Task: estimate the ML-r2SCAN+rVV10 result for orthorhombic Cs₂LaCl₅ (space group No. 62) (absolute temperature 300 K).
Answer: frequency below which heat is carried (90%) 77 cm-1

Task: estimate the ML-r2SCAN meta-GGA result for orthorhombic Sr₅In₂P₆ (space group No. 55) (absolute temperature 300 K).
Answer: frequency below which heat is carried (90%) 110 cm-1

Task: estimate the ML-r2SCAN+rVV10 result for Sn4TePtSe7S2 (space group P-1) (at 300 K).
Answer: frequency below which heat is carried (90%) 83 cm-1

Task: estimate the ML-r2SCAN meta-GGA result for monoclinic Sc₄N₂Se₃ (space group No. 12) (absolute temperature 300 K).
Answer: frequency below which heat is carried (90%) 234 cm-1

Q: What does ML-r2SCAN meta-GGA give for tetragonal NpUO₄ (space group No. 137) (absolute temperature 300 K)?
A: The frequency below which heat is carried (90%) is 247 cm-1.

Q: What does ML-r2SCAN meta-GGA give for trigonal NaBi₂VO₆ (space group No. 164) (absolute temperature 300 K)?
A: The frequency below which heat is carried (90%) is 338 cm-1.

Task: estimate the ML-r2SCAN+rVV10 result for cubic Bi₅LiSe₈ (space group No. 216) (absolute temperature 300 K).
Answer: frequency below which heat is carried (90%) 77 cm-1

Q: What does ML-r2SCAN+U give for perovskite lutetium chromite (absolute temperature 300 K)?
A: The frequency below which heat is carried (90%) is 258 cm-1.

Q: What does ML-r2SCAN meta-GGA give for Gd3WO6(BO3) (space group P42/mcm) (at 300 K)?
A: The frequency below which heat is carried (90%) is 199 cm-1.

Task: estimate the ML-r2SCAN meta-GGA result for La2Lu8B2O17 (space group P1) (at 300 K).
Answer: frequency below which heat is carried (90%) 95 cm-1

Task: estimate the ML-r2SCAN+U result for rhombohedral Mn₃VCr₂P₆Pb₂O₂₆ (space group No. 160) (absolute temperature 300 K).
Answer: frequency below which heat is carried (90%) 335 cm-1

Task: estimate the ML-r2SCAN meta-GGA result for hexagonal Ba₃Se₂O₉ (space group No. 194) (absolute temperature 300 K).
Answer: frequency below which heat is carried (90%) 202 cm-1